Surrogate-model predictions

compound & space group & case & functional & remark & result \\
\hline
indium gallium zinc oxide InGaZnO$_4$ & P2/m & As-H pair (As$_\text{In}$–H$_\text{i}$), an ordered alloy & estimated HSE06 hybrid DFT & - & E$_{bind}$ (Fermi energy at mid-gap, isolated defects minus complex) -0.32 eV \\
β-Ga$_2$O$_3$ & - & diffusion of interstitial Pd, +2 charge state & ML-estimated r2SCAN meta-GGA & - & migration barrier 0.87 eV \\
hexagonal La$_2$O$_3$ & P$\bar{3}$m1 & Fe-K pair (Fe$_\text{i}$–K$_\text{i}$) & estimated HSE06 hybrid DFT & - & E$_{bind}$ (Fe$_\text{i}^{2-}$ + K$_\text{i}^{+}$ → (Fe$_\text{i}$-K$_\text{i}$)$^{-}$, isolated defects minus complex) 0.57 eV \\
zinc-blende SiGe & - & B-C pair (B$_\text{Ge}$–C$_\text{i}$), an ordered alloy & surrogate HSE06 hybrid DFT & shallow levels aren't counted & (0/-) level relative to the valence band maximum 0.64 eV \\
B3 AlAs & - & Cd-F pair (Cd$_\text{Al}$–F$_\text{As}$) & ML-predicted HSE06 hybrid DFT & - & E$_{bind}$ (Cd$_\text{Al}^{-}$ + F$_\text{As}^{+}$ → (Cd$_\text{Al}$-F$_\text{As}$)$^{0}$, isolated defects minus complex) 1.1 eV \\
C & Fd-3m & O on C's site next to interstitial N & ML-estimated HSE06 hybrid DFT & - & E$_{bind}$ (O$_\text{C}^{0}$ + N$_\text{i}^{0}$ → (O$_\text{C}$-N$_\text{i}$)$^{0}$, isolated defects minus complex) 4.41 eV \\
zinc-blende ZnS & F-43m & F on S's site next to Ta on Zn's site & surrogate HSE06 hybrid DFT & shallow levels aren't counted & (2+/0) level relative to the valence band maximum 2.04 eV \\
4H-SiC & P6$_3$mc & Li-N pair (Li$_\text{i}$–N$_\text{i}$) & estimated HSE06 hybrid DFT & - & E$_{bind}$ (Li$_\text{i}^{+}$ + N$_\text{i}^{0}$ → (Li$_\text{i}$-N$_\text{i}$)$^{+}$, isolated defects minus complex) 0.97 eV \\
monoclinic HfO$_2$ & - & La-N pair (La$_\text{Hf}$–N$_\text{i}$) & surrogate HSE06 hybrid DFT & - & E$_{bind}$ (neutral defects, isolated defects minus complex) 2.55 eV \\
diamond-cubic Ge & - & S-Zn pair (S$_\text{Ge}$–Zn$_\text{Ge}$) & surrogate HSE06 hybrid DFT & - & E$_{bind}$ (neutral defects, isolated defects minus complex) 2.47 eV \\
magnesium oxide MgO & Fm$\bar{3}$m & B-Cl pair (B$_\text{Mg}$–Cl$_\text{i}$) & ML-predicted HSE06 hybrid DFT & - & E$_{bind}$ (B$_\text{Mg}^{+}$ + Cl$_\text{i}^{+}$ → (B$_\text{Mg}$-Cl$_\text{i}$)$^{2+}$, isolated defects minus complex) 1.07 eV \\
rutile TiO$_2$ & - & diffusion of interstitial Ta, +3 charge state & ML-r2SCAN meta-GGA & - & migration barrier 1.74 eV \\